Machine-learning estimates, not calculations

When P substituting for O next to Si substituting for Ga (PO–SiGa) in β-Ga₂O₃ (space group C2/m) is calculated with surrogate HSE06, the pair binding energy (> 0 is attractive) for neutral defects is 1.93 eV. When Lu substituting for Hf next to Mg substituting for Hf (LuHf–MgHf) in monoclinic HfO₂ is calculated with estimated HSE06, the pair binding energy (> 0 is attractive) for Lu_{Hf} (q = +1) + Mg_{Hf} (q = +1) ⇌ (Lu_{Hf}–Mg_{Hf}) (q = +2) is 0.7 eV.